Task: estimate the ML-r2SCAN with HSE06's shift result for glassy Si39Sb27Te34 (remark: a learned potential made the glass; this method failed a lab check).
Answer: predicted Tauc gap 0.68 eV

Task: estimate the ML-r2SCAN with HSE06's shift result for glassy 57.7WO3·39.2TiO2·3.1Bi2O3 (remark: a learned potential made the glass; this method failed a lab check).
Answer: predicted Tauc gap 4.01 eV

Task: estimate the ML-r2SCAN with HSE06's shift result for glassy 33.3Al2O3·52SrO·14.7SiO2 (remark: a learned potential made the glass; this method failed a lab check).
Answer: predicted Tauc gap 5.32 eV

Q: What does ML-r2SCAN with HSE06's shift give for glassy 33.1ZnO·28.6SiO2·14.3In2O3·24WO3 (remark: a learned potential made the glass; this method failed a lab check)?
A: The predicted Tauc gap is 4.10 eV.

Task: estimate the ML-r2SCAN with HSE06's shift result for glassy Lu58Mg26S16 (remark: a learned potential made the glass; this method failed a lab check).
Answer: predicted Tauc gap 2.48 eV

Q: What does ML-r2SCAN with HSE06's shift give for glassy 56.2Ta2O5·34.7SiO2·9.1La2O3 (remark: a learned potential made the glass; this method failed a lab check)?
A: The predicted Tauc gap is 4.86 eV.

Q: What does ML-r2SCAN with HSE06's shift give for glassy 70.1SiO2·18.8La2O3·11B2O3 (remark: a learned potential made the glass; this method failed a lab check)?
A: The predicted Tauc gap is 6.55 eV.

Task: estimate the ML-r2SCAN with HSE06's shift result for amorphous Zn79Co21 oxide (remark: a learned potential made the glass; this method failed a lab check).
Answer: predicted Tauc gap 2.56 eV

Q: What does ML-r2SCAN with HSE06's shift give for glassy 32.6Ta2O5·61.1ZrO2·6.2Lu2O3 (remark: a learned potential made the glass; this method failed a lab check)?
A: The predicted Tauc gap is 4.82 eV.

Task: estimate the ML-r2SCAN with HSE06's shift result for amorphous Sb17Te17Ge9Se57 (remark: a learned potential made the glass; this method failed a lab check).
Answer: predicted Tauc gap 1.20 eV

Task: estimate the ML-r2SCAN with HSE06's shift result for amorphous Zr51Y36Si13 oxide (remark: a learned potential made the glass; this method failed a lab check).
Answer: predicted Tauc gap 5.32 eV

Q: What does ML-r2SCAN with HSE06's shift give for amorphous Al54Si40Ga6 oxide (remark: a learned potential made the glass; this method failed a lab check)?
A: The predicted Tauc gap is 5.65 eV.

Task: estimate the ML-r2SCAN with HSE06's shift result for glassy 73.4HfO2·15.8Al2O3·10.8Sc2O3 (remark: a learned potential made the glass; this method failed a lab check).
Answer: predicted Tauc gap 5.59 eV

Task: estimate the ML-r2SCAN with HSE06's shift result for amorphous As25Ge17Te58 (remark: a learned potential made the glass; this method failed a lab check).
Answer: predicted Tauc gap 0.67 eV

Q: What does ML-r2SCAN with HSE06's shift give for glassy 47.4La2O3·25Al2O3·27.6HfO2 (remark: a learned potential made the glass; this method failed a lab check)?
A: The predicted Tauc gap is 5.49 eV.

Q: What does ML-r2SCAN with HSE06's shift give for amorphous Ni57Si40Al3 oxide (remark: a learned potential made the glass; this method failed a lab check)?
A: The predicted Tauc gap is 4.71 eV.